Machine-learning estimates, not calculations

* TiN(100) [Fm-3m]/VFeSb(100) [F-43m] interface: surrogate r²SCAN+rVV10 (remark: this method failed a lab check: work of separation) ideal work of separation (W_sep) 2.31 J m-2
* SrH2(100) [Pnma]/RbNdO2(10-14) [R-3m] interface: surrogate r²SCAN+rVV10 ideal work of separation (W_sep) 0.73 J m-2
* VRh3(110) [Pm-3m]/NdGa2(0001) [P6/mmm] interface: surrogate r²SCAN+rVV10 ideal work of separation (W_sep) 4.2 J m-2
* Pnma Ir3Si4(100) on P63/mmc Re(10-10): surrogate r²SCAN+rVV10 ideal work of separation (W_sep) 4.25 J m-2
* Pt2Si3(0001) [P6_3/mmc]/Nb(111) [Im-3m] interface: surrogate r²SCAN+rVV10 ideal work of separation (W_sep) 4.33 J m-2
* SrSn(010) [Cmcm]/Ti6O(0001) [P-31c] interface: surrogate r²SCAN+rVV10 ideal work of separation (W_sep) 1.54 J m-2
* Cr5B3(101) [I4/mcm]/Co2MnGa(110) [Fm-3m] interface: surrogate r²SCAN+rVV10 ideal work of separation (W_sep) 4.88 J m-2
* TaIr3(111) [Pm-3m]/SiC2N4(111) [Pn-3m] interface: surrogate r²SCAN+rVV10 (remark: this method failed a lab check: work of separation) ideal work of separation (W_sep) 1.66 J m-2
* YRh2(100) [Fd-3m]/GaP(110) [F-43m] interface: surrogate r²SCAN+rVV10 (remark: this method failed a lab check: work of separation) ideal work of separation (W_sep) 2.29 J m-2
* CuZn(110)/X2 oxyorthosilicate-structured Y2SiO5(−111) interface: surrogate r²SCAN+rVV10 (remark: this method failed a lab check: a work of adhesion's change between two substrates) separation work 0.98 J m-2
* LaOF(101) [P4/nmm]/ZnSnP2(110) [I-42d] interface: surrogate r²SCAN+rVV10 ideal work of separation (W_sep) 0.61 J m-2
* Mo2C(101) [Pbcn]/HfTe5(010) [Cmcm] interface: surrogate r²SCAN+rVV10 ideal work of separation (W_sep) 1.63 J m-2
* R-3c Zr3O(0001) on Im-3m Na(100): surrogate r²SCAN+rVV10 ideal work of separation (W_sep) 1.18 J m-2
* YSb(100) [Fm-3m]/LaPb3(100) [Pm-3m] interface: surrogate r²SCAN+rVV10 ideal work of separation (W_sep) 0.97 J m-2
* TmN(100) [Fm-3m]/AcOCl(001) [P4/nmm] interface: surrogate r²SCAN+rVV10 ideal work of separation (W_sep) 0.37 J m-2
* P-3m1 CaO2H2(0001) on P42/m La2Pd2O5(110): surrogate r²SCAN+rVV10 ideal work of separation (W_sep) 0.97 J m-2
* CoSn(10-10) [P6/mmm]/SnSe(010) [Cmcm] interface: surrogate r²SCAN+rVV10 (remark: this method failed a lab check: work of separation) ideal work of separation (W_sep) 1.08 J m-2
* P4/mmm MnIr(112) on Pnnm PtGe2(010): surrogate r²SCAN+rVV10 ideal work of separation (W_sep) 3.13 J m-2
* Fe(110) [Im-3m]/HfS3(001) [P2_1/m] interface: surrogate r²SCAN+rVV10 (remark: this method failed a lab check: work of separation) ideal work of separation (W_sep) 2.22 J m-2
* P-4m2 Ga2AsP(001) [zincblende (100)] on I-4 ZnAl2Se4(100): surrogate r²SCAN+rVV10 ideal work of separation (W_sep) 0.78 J m-2
* TeO3(0001) [R-3c]/Na3As(0001) [P6_3/mmc] interface: surrogate r²SCAN+rVV10 ideal work of separation (W_sep) 2.82 J m-2
* MgS(100) [Fm-3m]/YCuO2(10-10) [P6_3/mmc] interface: surrogate r²SCAN+rVV10 ideal work of separation (W_sep) 1.43 J m-2
* PdCu3(100) [Pm-3m]/LiCoO2(10-14) [R-3m] interface: surrogate r²SCAN+rVV10 (remark: this method failed a lab check: work of separation) ideal work of separation (W_sep) 1.68 J m-2
* CuZn(110) on HfO2(001) (baddeleyite structure): surrogate r²SCAN+rVV10 (remark: this method failed a lab check: a work of adhesion's change between two substrates) separation work 0.93 J m-2